Every entry in this file is a machine-learned estimate of what the listed functional would return, not a calculated or measured result. Some random noise has been added.

In this work, the interfacial work of separation (both surfaces relaxed, impurity retained by the one that binds it more strongly) for cobalt(0001) on tantalum(V) nitride (011) with O at 8.0 atoms per nm² where the two meet (remark: this method failed its lab check) at the ML-r²SCAN+rVV10 level is about 1.0 J m-2.
ML-r²SCAN+rVV10 | copper(111)/B-terminated zirconium diboride (0001) with S at a dose of 9.9e14 cm^-2 between film and substrate (remark: this method has passed no lab check, and failed one on pairs that react) | relaxed separation work (lower of the values for leaving the impurity on the film or on the substrate) | 0.9 J m-2
For the pair stabilization energy (energy saved by combining two neutral defects into a neutral complex) for Cr substituting for Mo adjacent to Ag occupying one Mo site in 1L molybdenum disulfide, the ML-DFT-HSE06 value is 1.1 eV.
We report the ML-DFT-r2SCAN relaxed adhesion energy (work per area to split the interface, minimized over which surface keeps the impurity) for a film of tantalum(110) on baddeleyite-structured hafnium oxide (-111) with 0.91 ML of B at the interface (remark: not checked against measurements) as 0.4 J m-2.
When a defect pair of Na in an interstitial position and a vacant Al site in 2H-aluminum nitride is treated with ML-DFT-HSE06, the E_bind (isolated defects minus complex) for neutral defects is 7.8 eV.
